Estimated by a model fitted to DFT

α-Al2O3, Mn at an interstitial site adjacent to interstitial O by ML-estimated HSE06 -> binding energy associated with Mn_i(+1) + O_i(-1) → Mn_i–O_i(0) 2.47 eV
wurtzite AlN [P63mc], S substituting for N and As on the N sublattice side by side by ML-predicted HSE06 (remark: shallow levels aren't counted) -> transition level above valence band (+2/+1) 0.98 eV
tungstenite (WS2) [P63/mmc], first-neighbour pair formed by O at a site normally held by S and one P atom in place of a host S atom by ML-estimated HSE06 -> binding energy with the Fermi level at mid-gap -0.01 eV
quartz-type GeO2, Co in interstitial configuration, q = +3 by surrogate r2SCAN -> activation energy for migration 0.5 eV
zinc-blende SiGe [F-43m], beryllium on the silicon site paired with niobium substituting for silicon, an ordered alloy by ML-HSE06 -> binding energy (attraction positive) for Be_Si(-2) + Nb_Si(0) → Be_Si–Nb_Si(-2) 0.14 eV
bixbyite Sc2O3, B_int(+1) by ML-r2SCAN -> migration barrier 1.84 eV
wurtzite GaN, complex of Sn occupying one Ga site and a single Zr atom replacing Ga at nearest-neighbour separation by surrogate HSE06 -> binding energy (positive if they attract) (between neutral defects) -0.28 eV
HfSiO4 [I41/amd], nearest-neighbor pair of Re on the Si site and N at an O site by surrogate HSE06 -> binding energy when E_F lies at the conduction band's bottom -1.05 eV